1. tetragonal BiAl2S4 in P4/nnc, No. 126, bromine at the sulfur position, at the defect's most favorable μ limit: ML-r2SCAN with HSE06 band edges (remark: further charges may be stable) formation energy with Fermi level at valence band top (charge -1) 4.2 eV